Rough figures, taken from calculations and perturbed at random

approximate HSE06 gives interstitial N next to interstitial N in wurtzite AlN a transition level above valence band (+1/0) of 2.5 eV.
approximate HSE06 gives a Lu atom occupying a Hf site paired with interstitial Li in monoclinic HfO2 a ε(+1/0) above the valence band maximum of 0.55 eV.
approximate HSE06 predicts that F on O's site next to La on Al's site in corundum (Al2O3) (remark: the host may rearrange around F_O–La_Al(+3)) has a +3/+2 level relative to the VBM of 0.01 eV.
approximate HSE06 predicts that chlorine on the selenium site next to an extra, interstitial hydrogen atom in 2H-WSe2 [P63/mmc] has a transition level above valence band (+1/0) of 0.36 eV.
approximate HSE06 predicts that Al on Si's site next to interstitial F in α-quartz SiO2 [P3221] (remark: Al_Si–F_i(0) can rearrange into a lower defect; Al_Si–F_i can rearrange into a lower defect) has a transition level above valence band (+1/0) of 0.28 eV.
approximate HSE06 gives the nearest-neighbour configuration of a vacancy left by a missing Hf atom and the O vacancy in HfSiO4 [I41/amd] (remark: the host may rearrange around v_Hf–v_O(+2)) a ε(+2/0) referenced to the valence band edge of 0.95 eV.
approximate HSE06 gives the 1NN complex of one As atom in place of a host C atom with one As atom in place of a host C atom in diamond (remark: As_C–As_C(0) has rearranged away from the named sites; the host may rearrange around As_C–As_C(0); As_C–As_C(0) may not be converged) an energy of the +2/0 transition above the valence band top of 2.75 eV.
approximate HSE06 predicts that a P_Ge substitution beside phosphorus replacing a germanium atom in diamond-cubic Ge [Fd-3m] has a +2/+1 level relative to the VBM of 0.08 eV.